Surrogate-model predictions

diamond, Ag(i) in the 0 charge state by ML-estimated r2SCAN -> migration barrier 2.04 eV
Si2N2O (Cmc21), mobile interstitial Re, q = +2, orthorhombic by ML-estimated HSE06 -> migration energy 0.85 eV
SiC (F-43m), mobile interstitial S carrying total charge -2, 3C by ML-HSE06 -> migration enthalpy 1.87 eV
In2O3 (Ia-3), phosphorus migration by the vacancy mechanism, bixbyite, on O's site, paired with a vacancy of O, charge +3 by ML-estimated r2SCAN -> migration barrier 2.06 eV
GeO2 (P42/mnm), -3 state of Nb substituting Ge and migrating via a Ge vacancy, rutile by surrogate HSE06 -> rate-limiting migration barrier 3.37 eV
SiGe (F-43m), migration of interstitial nickel, ordered zinc-blende, charge 0 by estimated r2SCAN -> activation energy for migration 0.46 eV
ZnS (F-43m), Ga migration by the interstitial mechanism, zinc-blende, charge -1 by ML-HSE06 -> hopping barrier for long-range diffusion 1 eV
GaP, La_Ga–V_Ga complex carrying total charge -3, zinc-blende by ML-estimated r2SCAN -> hopping barrier for long-range diffusion 2.43 eV
hcp Ru, B_Ru-V_Ru pair by ML-r2SCAN -> rate-limiting migration barrier 1.6 eV
ZrO2 (P21/c), Te in interstitial configuration, q = 0, monoclinic by ML-HSE06 -> activation energy for migration 1.81 eV
SnO, Zr on interstitial sites with charge +4, tetragonal by surrogate HSE06 -> activation energy for migration 1.27 eV
tetragonal SrTiO3, Cl_O bound to a nearest-neighbour O vacancy in charge state +1 by ML-predicted r2SCAN -> kinetic barrier to long-range diffusion 2.06 eV